These calculated values have been blurred a little, so none is exact

At the approximate HSE06 level, Ca_int in charge state +2 in Si2N2O (orthorhombic) shows an activation energy for migration (along [0 0 1]) of 0.79 eV. According to approximate HSE06, interstitial Zn diffusion in HfSiO4 [I41/amd] (zircon-type, charge 0) has a migration barrier (along [0 0 1]) of 0.29 eV. At the approximate r2SCAN level, N_i, q = +1 in MgO [Fm-3m] (rock-salt, unpaired electrons: 2) shows an energy barrier for diffusion (excluding formation) (in all three dimensions) of 2.56 eV. According to approximate r2SCAN, Hf(i) in the +4 charge state in bixbyite Y2O3 (remark: r2SCAN's barrier changed by -0.49 eV from the smaller supercell to the larger, so it may not be converged in the cell's size; In r2SCAN a form with the displaced host atom further from the guest, or the host further rearranged, lies up to 0.4 eV below the lowest compact form) has an activation energy for migration (in all three dimensions) of 1.65 eV.